Machine-learning estimates, not calculations

Within surrogate r2SCAN, P(i)(+3) in Al2O3 (corundum) is found to have an energy barrier for diffusion (excluding formation) of 2.85 eV.
Interstitial Ta diffusion in CaF2 [Fm-3m] (fluorite-type, charge +2) was studied in ML-predicted r2SCAN, where its kinetic barrier to long-range diffusion equals 2.44 eV.